Formula  Method  Interface energy [J/m²]
Si(001) with a Lu overlayer, with segregated S  ML-r2SCAN meta-GGA  -2.1
Ta2Ni on InAlP2(001)  ML-r2SCAN meta-GGA  0.3
ZnTe(001) with a ZrC overlayer  ML-r2SCAN meta-GGA  0.5
GaP(001) with a LaNi3 overlayer  ML-r2SCAN meta-GGA  -1.2
Ge(111) with a ScB12 overlayer  ML-r2SCAN meta-GGA  1.4
AlN(0001) with a Ta2C overlayer  ML-r2SCAN meta-GGA  1.9
CdTe(001) with a Fe5Si3 overlayer  ML-r2SCAN meta-GGA  1.9
AlP(110) with a Ta2Si overlayer  ML-r2SCAN meta-GGA  1.5
InAs(110) with a PdSi overlayer  ML-r2SCAN meta-GGA  0.6
Cr3Si on GaSb(110)  ML-r2SCAN meta-GGA  2.0
Ge(001) with a TaV2 overlayer  ML-r2SCAN meta-GGA  0.4
Ta2Ni on Si(001), with segregated O  ML-r2SCAN meta-GGA  -0.5